Estimated by a model fitted to DFT

estimated r2SCAN+rVV10 gives Fm-3m CoSi2(110) on Cmce P(010) (remark: this method failed a lab check: work of separation) an ideal work of separation of 1.13 J m⁻².
estimated r2SCAN+rVV10 gives tetragonal NbAs(001) covered by tetragonal Hf5Te4(100) an ideal work of separation of 2.01 J m⁻².
estimated r2SCAN+rVV10 predicts that hexagonal SrAgP(10-12) covered by hexagonal MgB2(10-11) (remark: this method failed a lab check: work of separation) has an ideal work of separation of 1.42 J m⁻².
estimated r2SCAN+rVV10 gives Ta(110) on CaTiO3(001) (orthorhombic perovskite structure) (remark: this method failed a lab check: a work of adhesion's change between two substrates) an ideal work of separation of 2.23 J m⁻².
estimated r2SCAN+rVV10 predicts that Nb(110) on N-terminated tungsten carbide-structured TaN(0001) (remark: this method has passed no lab check, and failed one on pairs that react) has an ideal work of separation of 6.22 J m⁻².
estimated r2SCAN+rVV10 gives orthorhombic Ni2Ge(100) covered by hexagonal V2AlC(0001) an ideal work of separation of 4.22 J m⁻².
estimated r2SCAN+rVV10 gives tetragonal CrO2(101) covered by fcc Pd(100) an ideal work of separation of 2.15 J m⁻².
estimated r2SCAN+rVV10 predicts that cubic RbAu(110) covered by α-V3S(110) (remark: this method failed a lab check: work of separation) has an ideal work of separation of 1.08 J m⁻².
estimated r2SCAN+rVV10 gives rhombohedral RbSmSe2(10-14) covered by tetragonal CuGaS2(110) an ideal work of separation of 0.46 J m⁻².
estimated r2SCAN+rVV10 gives tetragonal WSi2(001) covered by orthorhombic Ta3S2(010) an ideal work of separation of 0.86 J m⁻².
estimated r2SCAN+rVV10 predicts that Fm-3m ThSe(100) on Fm-3m NbN(100) has an ideal work of separation of 1.33 J m⁻².
estimated r2SCAN+rVV10 predicts that hexagonal AuSn(10-11) covered by cubic PdCu3(110) has an ideal work of separation of 2.56 J m⁻².
estimated r2SCAN+rVV10 gives tetragonal TeO2(101) covered by delafossite PtCoO2(11-20) (remark: this method failed a lab check: work of separation) an ideal work of separation of 1.41 J m⁻².
estimated r2SCAN+rVV10 predicts that Pmn21 Cu3AsS4(010) on F-43m GaSb(110) has an ideal work of separation of 0.75 J m⁻².
estimated r2SCAN+rVV10 gives Cmcm TaB(010) on Fm-3m YH2(111) an ideal work of separation of 3.2 J m⁻².
estimated r2SCAN+rVV10 gives I4/m Ti5Se4(110) on R-3 ZnGeO3(0001) (remark: this method failed a lab check: work of separation) an ideal work of separation of 0.79 J m⁻².